Estimated by a model fitted to DFT

crystal & space group & system & functional & result \\
\hline
diamond cubic Si & Fd-3m & interstitial F atom adjacent to an interstitial Ni atom & ML-HSE06 & charge-conserving binding energy for F_i(-1) + Ni_i(0) → F_i–Ni_i(-1) 0.36 eV \\
4H-SiC & - & Mg_Si-Zn_Si complex & ML-predicted HSE06 & pair binding energy at total charge -4 -1.92 eV \\
wurtzite GaN & - & Fe on Ga's site next to interstitial Ga & ML-predicted HSE06 & binding energy (positive if they attract) (between neutral defects) 2.39 eV \\
C & Fd-3m & interstitial Mn next to interstitial Ni & ML-predicted HSE06 & E_B (neutral) 2.46 eV \\